compound	space group	case	theory	remark	result
Zr3V5Cr2C10	P-43n	neutral missing C atom (Va_C), C-rich limit	ML-r2SCAN	-	defect formation enthalpy ΔH_f -0.08 eV
rhombohedral CuFeO2(11-20) on 6H SiC(10-10)	-	-	ML-r2SCAN+rVV10	this method failed a lab check	work of separation W_sep 2.88 J m⁻²